Formula & Method & Remark & Effective work function of the metal on the dielectric [eV] \\
\hline
Ti3Ba on amorphous HfO2 with 4.5 O/nm² between them & ML-r²SCAN & a learned potential made the glass; this method failed a lab check & 3.27 \\
a-HfO$_{2}$ with a crystalline NbAlN$_{2}$ overlayer & ML-r²SCAN & a learned potential made the glass; this method failed a lab check & 3.92 \\
largely disordered RuSc on amorphous Al2O3 & ML-r²SCAN & a learned potential made the glass; this method failed a lab check & 3.56 \\
crystalline W3TiN4 on amorphous HfO2 & ML-r²SCAN & a learned potential made the glass; this method failed a lab check & 4.21 \\
a-Al$_{2}$O$_{3}$ with a crystalline Ir$_{3}$Ru overlayer, with 4.5 interfacial O atoms per nm² & ML-r²SCAN & a learned potential made the glass; this method failed a lab check & 5.95 \\
a-Al$_{2}$O$_{3}$ with a crystalline Ta$_{3}$Zr overlayer, with 7 interfacial O atoms per nm² & ML-r²SCAN & a learned potential made the glass; this method failed a lab check & 3.74 \\
Pb3Tc on amorphous ZrO2 with 7 O/nm² between them & ML-r²SCAN & a learned potential made the glass; this method failed a lab check & 4.64 \\
a-HfO$_{2}$ with a crystalline Al$_{3}$NbC$_{4}$ overlayer, with 7 interfacial O atoms per nm² & ML-r²SCAN & a learned potential made the glass; this method failed a lab check & 4.05 \\